Estimates, from a fitted model

For each compound: ML-estimated electron effective mass [m0]; ML-estimated highest Raman-active frequency [cm⁻¹]
Ca3.33Lu0.67Bi3: 0.41 194
KS4SmW: 1.5 412
ClFeS: 3.5 454
AlS: 0.69 478
NSn: 0.27 547
ClHgSb: 0.31 209
GeO: 0.44 571
Cl7Fe3: 6.3 339